These calculated values have been blurred a little, so none is exact.

The short answer is that the approximate HSE06 + SOC hole barrier from the first layer into the second for the AlGaAs (Al content 43.75%)/In$_{0.25}$Ga$_{0.75}$As$_{0.3125}$P$_{0.6875}$ interface, (001) orientation, at the in-plane lattice constant of GaAs is -0.07 eV.
Applied to the $\mathrm{Mg_{Hf}}$–$\mathrm{Zr_{Hf}}$ pair in monoclinic HfO$_2$ (P2$_1$/c, #14), approximate r2SCAN meta-GGA gives the metastable transition level above valence band (0/-1) as about 0.44 eV.
Density functional theory with approximate HSE06 hybrid DFT puts the energy relative to the main interface site (in place of Ga, in the interior of In0.5Ga0.5As) for Al replacing Ga or In at the interface of In$_{0.5}$Ga$_{0.5}$As grown on InP(001) (sheet concentration of 1.43×10¹⁴ atoms/cm²) at about 0.1 eV.
Approximate r2SCAN meta-GGA predicts the migration barrier (in all three dimensions) for $\mathrm{Zn_{i}}$ diffusion in zinc-blende BN (F$\bar{4}$3m, #216, q = +2) to be about 1.53 eV.
For a system consisting of Ru-vacancy-assisted migration of Ru-site Mo in hcp Ru (P6$_3$/mmc, #194), the approximate r2SCAN meta-GGA top of the highest hop in which the guest moves is about 1.37 eV.
Method: approximate HSE06 hybrid DFT; property: migration barrier (within the (0 0 1) plane); structure: $\mathrm{H_{i}}$ diffusion in wurtzite BeO (P6$_3$mc, #186, q = +1); value: 0.64 eV.
If approximate HSE06 hybrid DFT is used for the $\mathrm{F_{O}}$–$\mathrm{Mg_{Al}}$ pair in theta-Al$_2$O$_3$, the resulting binding energy (positive if they attract) (Fermi level at mid-gap) is about 0.6 eV.
We consider rubidium hexachloroplatinate (111) grown on bismuth selenide (0001), for which the approximate r2SCAN+rVV10 with HSE06 band edges valence offset (film less substrate) is about -1.9 eV.
Using approximate HSE06 hybrid DFT, we find that the transition level above valence band (+1/0) for $\mathrm{Ca_{Y}}$ in bixbyite Y$_2$O$_3$ (remark: the host may rearrange around Ca_Y(+1)) is -0.30 eV.
Approximate r2SCAN+rVV10 with HSE06 band edges hole barrier from the lower sheet into the upper for CdI2 on Bi2Te2S (remark: this method failed a lab check: barrier for holes): about 1.20 eV.
Next is La on Zr's site next to N on O's site in HfZrO4 (Pc, an ordered alloy), where approximate HSE06 hybrid DFT puts the transition level below conduction band (+1/0) at about 3.26 eV.
For the $\mathrm{C_{O}}$–$\mathrm{Ga_{i}}$ pair in monoclinic Ga$_2$O$_3$, the metastable transition level above valence band (+4/+3) at the approximate HSE06 hybrid DFT level of theory is about 1.42 eV.
Evaluating the segregation energy from the bulk for Al for Si in plane 2 (site 1, with 1 Ti and 4 Si as neighbours) at a contact of amorphous Ti0.50Si0.50 on Si, sample 7 with approximate HSE06 + SOC gives -1.10 eV.
At the approximate r2SCAN meta-GGA level, the activation energy of diffusion for Pt-vacancy-assisted migration of Pt-site Pd in fcc Pt (Fm$\bar{3}$m, #225) is about 2.5 eV.
The approximate r2SCAN meta-GGA number for the top of the highest hop in which the guest moves of As-vacancy-assisted migration of As-site N in zinc-blende AlAs (F$\bar{4}$3m, #216, q = -1) is 1.6 eV.
The approximate r2SCAN+rVV10 with HSE06 band edges number for the conduction offset (film less substrate) of an AlNbO$_4$(20$\bar{1}$)/trigonal La$_2$O$_3$(01$\bar{1}$1) junction is about -0.33 eV.
Using approximate r2SCAN (Ansatz, unrelaxed, k points: 4), we find that the segregation energy from the bulk for B in a void of the film (site 2, with 1 Ti as neighbours) at a contact of amorphous Ti0.33(Si,Ge)0.67 on Si0.5Ge0.5, sample 4 is about -0.44 eV.
The approximate r2SCAN meta-GGA data give the migration barrier (within the (0 0 1) plane) for $\mathrm{Be_{i}}$ diffusion in bulk 2H-WSe$_2$ (P6$_3$/mmc, #194, q = +2) as 0.63 eV.
